These calculated values have been blurred a little, so none is exact

When a Mg–Sr defect pair (Mg_{Hf}–Sr_{Hf}) in m-HfO2 is calculated with approximate hybrid DFT (HSE06) (remark: the host may rearrange around Mg_Hf–Sr_Hf(-2); Mg_Hf–Sr_Hf(-4) may not be converged), the (4-/2-) defect level above the top of the valence band is 2.12 eV.